At the ML model of a dielectric-dependent hybrid + spin-orbit coupling level, the BaxSr1−xTiO3 (x = 0.5)/SrSnO3 interface, pseudomorphic on Ba0.5Pb0.5HfO3(001) (remark: this method failed a lab check) shows a valence band offset (Ba0.5Sr0.5TiO3 relative to SrSnO3) of 1.03 eV.
At the ML-DFT (r2SCAN) level, O4RbSc (space group Pbcm) shows a κL (avg., isotopically pure, 300 K, r2SCAN-BTE) of 2.71 W/m·K.
At the ML-DFT (r2SCAN) level, amorphous SiO2/HfO2 with a mixed-oxide dipole layer (75% Nd, 25% Cs) (remark: a learned potential made the glass; this method failed a lab check; the HfO2 is largely crystalline) shows a Vt shift of -0.897 V.
According to ML-r²SCAN with HSE06 band edges, substitutional nitrogen on the oxygen site (N_O) in Bi2Cd3O6 (space group P-1) (remark: further charges may be stable) has an acceptor ionization energy (0/-1) of 1.17 eV.